Estimates, from a fitted model

For each compound: ML-estimated band gap [eV]; ML-estimated atomic volume [Å³]; ML-estimated α_L [10⁻⁶/K]
Cs₃As₀.₃₇Tb₁.₆₃Cl₉ is 4.7 32.2 31.4
GeS₄SrTl₂ is 2.4 25.9 16.4
Sc₀.₉₅Pd₀.₀₅NiSb is 0.26 18.70 11.8
AgGaGe0.7Si0.3S4 is 3.0 21.7 8.3
EuScCu0.99Ag0.01S3 is 1.7 19.76 12.8
CsPb₀.₉₅Mg₀.₀₅CO₃F is 4.2 18.03 21.3
AgGa₂RbSe₄ is 1.9 27.6 16.8
Lu₃Al₄.₇B₀.₃O₁₂ is 7.0 10.48 7.0
Sr2NiSeO6 is 3.6 11.95 12.6
Tl₀.₀₃Cs₀.₉₇InTe₂ (C2/c) is 2.0 42.3 25.8
Co₀.₈Cr₀.₂Si₃P₃ is 1.3 15.69 7.6
CoH4C3SN3Cl is 3.2 12.91 22.0
In32Ir6Se21 is 0.9 24.8 14.5
Ga₀.₇₂BiB₀.₂₈TeO₆ is 3.4 12.78 7.6
ZrI4 is 2.4 41.2 29.3
SnBi₀.₅Sb₁.₅Te₄ is 0.29 32.1 19.0
Cu₂Zn₀.₆₉Mg₀.₃₁SnS₄ is 1.5 20.2 9.3
AsCsO₄Zn is 5.0 18.03 16.6
CeBrTe is 1.9 31.3 17.2
BiSbTe2Se (R-3m) is 0.24 31.2 16.0
O₂₁Sr₂Ta₆W₂ is 2.9 12.77 5.8
CsGd(WO4)2 is 4.4 14.64 12.1
Zn₀.₉Mg₀.₁InN₂ is 1.5 13.31 5.8
CuGa₀.₉₉In₀.₀₁S₂ is 2.4 18.81 8.4
Y₃Al₃.₅Fe₁.₅O₁₂ is 2.8 10.96 7.1
LaCu3Te2.82Se0.18 is 0.57 23.7 15.2
Cs₂SnBr₀.₃₅Cl₅.₆₅ is 4.3 31.2 40.1
Ba₃Gd₂Sb₂.₄P₁.₆S₁₆ is 2.6 25.7 14.4
Br₁₅Cs₅IrSb₂ is 1.9 35.6 38.7
Cd(NH3)2Br2 (Cmm2) is 4.3 13.56 25.2
As₂Cs₂Se₆Sn is 1.5 32.1 26.7
RhP2O4Cl is 3.2 16.31 17.0